1. LaAl₀.₂₅Lu₀.₇₅O₃/Ba₀.₅Pb₀.₅Sn₀.₂₅Ti₀.₇₅O₃ heterojunction on K₀.₅Ag₀.₅NbO₃(001): an ML model of a dielectric-dependent hybrid + SOC (remark: this method failed a lab check) hole barrier from the first layer into the second -0.1 eV
2. CaSnO3/KNb0.5Sb0.5O3 on Ba0.5Pb0.5GeO3(001): an ML model of a dielectric-dependent hybrid + SOC (remark: this method failed a lab check) hole barrier from the first layer into the second -0.3 eV
3. β-Al₀.₅Lu₀.₂₅Ga₁.₂₅O₃/β-Al₀.₂₅In₀.₂₅Ga₁.₅O₃ heterojunction on β-Al₀.₅Ga₁.₅O₃(001): an ML model of a dielectric-dependent hybrid + SOC (remark: this method failed a lab check) hole barrier from the first layer into the second 0.1 eV
4. Sr0.5Pb0.5HfO3/CaHfO3 on SrTiO3(001): an ML model of a dielectric-dependent hybrid + SOC (remark: this method failed a lab check) hole barrier from the first layer into the second 1.2 eV